To the reader: each result here is what a machine-learned model estimates the named functional would give, not a calculation or measurement. Some random noise has been added.

Evaluating the interfacial segregation energy (energy at the preferred interface site, taking the semiconductor interior as zero) for the W interstitial at the interface that SiGe(001) forms with a-SrO (remark: an idealized interface; a learned potential made the glass) with ML-r2SCAN gives -0.7 eV.
According to ML-HSE06, the binding energy (positive if they attract) (between neutral defects) for As$_{Zr}$-Mo$_{i}$ in monoclinic zirconium(IV) oxide equals 2.9 eV.
Estimated pair binding energy (neutral pair from neutral constituents, positive if bound) for Mo in an interstitial position next to N in an interstitial position (Mo_i–N_i) in zinc-blende GaSb (F-43m, no. 216) (ML-HSE06): 2.3 eV.
The segregation energy (negative when the best interface site is more stable than a site inside the semiconductor) obtained with ML-r2SCAN for Ta at an interstitial site at the buried interface of a-Al2Ti2O7-covered Si(001) (remark: an idealized interface; a learned potential made the glass) is -0.1 eV.
The table lists the ML-HSE06 total neutral-cluster binding energy for a vacancy whose nearest neighbours include one Si and one Mg in diamond-cubic Ge as 2.1 eV.
[ML-r2SCAN+rVV10] The relaxed separation energy per unit area for Pd(001)/ZrO2(101) (tetragonal zirconia type) with Cl at 2/3 monolayer coverage between film and substrate (remark: this method failed a lab check: a work of adhesion's change between two substrates) is 0.3 J/m².
Q: What is the ML-HSE06 complex binding energy (neutral pair from neutral constituents, positive means attraction) for a pair made of a Cr substitutional on Si and interstitial Cr in quartz (silica) (P3_221)? A: 5.96 eV.
In the ML-HSE06 description of Al on Ge's site next to Fe on Ge's site in zinc-blende SiGe (F-43m, an ordered alloy), the pairing energy (neutral defects, positive if bound) is about 0.4 eV.
